Neural-network predictions for materials that may not exist (not calculations).

| crystal | space group | method | HSE06-calculated sulfur adsorption energy ΔE_S [eV] |
|---|---|---|---|
| (001) tetragonal AlZrGa2 surface | P4/mmm | an ML model of the study of adsorption in HSE06 (starting from r2SCAN's structures) | -1.59 |